Estimates for ideal, clean interfaces

surrogate r2SCAN+rVV10 predicts that P42/mnm IrO2(101) on P4/mmm CuAu(001) has a work of separation of 2.69 J/m2.
surrogate r2SCAN+rVV10 predicts that Fm-3m Ca (111) with a P63/mmc Sm (0001) overlayer has a work of separation of 1.31 J/m2.
surrogate r2SCAN+rVV10 predicts that R-3m PtCoO2 (11-20) with a Pm-3m MgAg (100) overlayer has a work of separation of 2.97 J/m2.
surrogate r2SCAN+rVV10 predicts that P63/mcm Sc5Ge3(10-10) on Fm-3m LaH2(110) has a work of separation of 1.59 J/m2.
surrogate r2SCAN+rVV10 gives P63/mmc Dy(10-10) on P63mc Ru7B3(10-10) a work of separation of 4.4 J/m2.
surrogate r2SCAN+rVV10 gives Pm-3m TbZn(110) on Pnma LaYO3(100) (remark: this method failed a lab check: work of separation) a work of separation of 1.69 J/m2.